Machine-learning estimates, not calculations

| crystal | symmetry | system | theory | result |
|---|---|---|---|---|
| hexagonal germanium dioxide | - | Y_Ge–Si_Ge | surrogate HSE06 | pair binding energy (energy cost of separating the pair) for (Si_Ge-Y_Ge)•• from Si_Ge× + Y_Ge•• 0.49 eV |
| α-alumina | - | Mnᵢ–Sc_Al | ML-HSE06 | pair binding energy (energy cost of separating the pair) for (Sc_Al-Mnᵢ)′ from Sc_Al× + Mnᵢ′ 0.9 eV |
| wurtzite gallium nitride | P6₃mc, hexagonal | Naᵢ–Cl_N | ML-predicted HSE06 | pair binding energy (energy cost of separating the pair) for (Cl_N-Naᵢ)• from Cl_N× + Naᵢ• 0.16 eV |
| zinc-blende SiGe | - | Sn_Si–N_Ge, chemically ordered alloy | ML-predicted HSE06 | pair binding energy (energy cost of separating the pair) for (N_Ge-Sn_Si)′ from N_Ge′ + Sn_Si× 0.66 eV |
| C | Fd-3m | interstitial F next to interstitial Fe | estimated HSE06 | pair binding energy (energy cost of separating the pair) for (Fᵢ-Feᵢ)′ from Fᵢ′ + Feᵢ× 0.76 eV |
| m-zirconia | - | Crᵢ–Sc_Zr | surrogate HSE06 | pair binding energy (energy cost of separating the pair) for (Sc_Zr-Crᵢ)• from Sc_Zr′ + Crᵢ•• 0.78 eV |
| hexagonal lanthanum oxide | - | vanadium interstitial adjacent to the Cr interstitial | estimated HSE06 | pair binding energy (energy cost of separating the pair) for (Crᵢ-vanadiumᵢ)•••••• from Crᵢ••• + vanadiumᵢ••• -1.03 eV |
| alpha-quartz SiO2 | P3221 | S on O's site next to Y on Si's site | ML-HSE06 | pair binding energy (energy cost of separating the pair) for (S_O-Y_Si)• from S_O• + Y_Si× 3 eV |